Machine-learning estimates, not calculations

| Compound | Method | Remark | W_sep [J/m²] |
|---|---|---|---|
| Ni(001) on rock salt-type BaO(110) | estimated r²SCAN+rVV10 | this method failed a lab check: a work of adhesion's change between two substrates | 1.4 |
| Pm3̄m LaMg(100) on P4/mbm V₃B₂(110) | estimated r²SCAN+rVV10 | - | 3.1 |